Learned estimates of DFT results for materials that may not exist (not calculations)

| formula | symmetry | theory | remark | predicted energy band gap [eV] |
|---|---|---|---|---|
| K₂Tl₂MnI₆ | C2/m, monoclinic | ML-DFT-HSE06 | - | 3.5 |
| TlSbO4 | Cmcm | ML-G0W0 with spin-orbit coupling | - | 1.7 |
| FrAgPS3 | C2/m | ML-DFT-HSE06 | - | 3.0 |
| Sc2Mo3O12 | R-3c | ML-DFT-HSE06 | - | 5.2 |
| CdSe | P41212 | ML-DFT-HSE06 | - | 1.6 |
| CsNdSiTe₄ | P2₁, monoclinic | ML-DFT-HSE06 | 4f levels left out | 1.9 |
| GaPaS₄ | Pmc2₁, orthorhombic | ML-HSE06 with spin-orbit coupling | - | 1.8 |
| LaSe2 | P4/nmm | ML-DFT-HSE06 | - | 0.0 |
| LaPt₄P₆ | C2/c, monoclinic | ML-GW (G0W0 from r2SCAN) | - | 0.7 |
| NaHg₂InS₄ | I-42m, tetragonal | ML-DFT-HSE06 | - | 1.6 |
| MgTeP₂ | I-42d, tetragonal | ML-DD-r2SCANH | - | 1.9 |
| Mg₃AgB₄AsO₁₂ | Fd-3m, cubic | ML-DFT-HSE06 | - | 4.2 |
| Zn₃In₄Ga₂Si₃P₁₂ | P-1, triclinic | ML-DD-r2SCANH | - | 2.2 |
| CaSmAlSiO₆ | R3, rhombohedral | ML-DFT-HSE06 | 4f levels left out | 6.6 |
| Rb₂BaSiOsO₉ | Fm-3m, cubic | ML-DFT-HSE06 | - | 1.3 |
| Nd₂CoO₃(SO₄) | P2₁/c, monoclinic | ML-DFT-HSE06 | 4f levels left out | 4.5 |